Approximate values: calculated results with some random noise added.

According to approximate hybrid DFT (HSE06), the binding energy of the complex (Fermi level at the valence band maximum, positive = bound) for C on the Si site paired with C on the Si site in zinc-blende Si0.5Ge0.5 (ordered alloy) (remark: C_Si–C_Si can rearrange into a lower defect; C_Si(0) can rearrange into a lower defect) equals -0.7 eV.
Note on the Ge/Si(111) heterojunction with Be on an interfacial Ge or Si site (1.95×10¹⁴ cm⁻²): E(impurity in Ge) − E(impurity in Si) with approximate DFT (r2SCAN) is about -1.36 eV.
Within approximate hybrid DFT (HSE06), the E(+/0) - E_VBM for Al on the Si site in sinoite (Si2N2O) comes to 0.86 eV.
The approximate DFT (r2SCAN) value of the three-dimensional migration energy for migration of the H interstitial in Ag is about 0.31 eV.
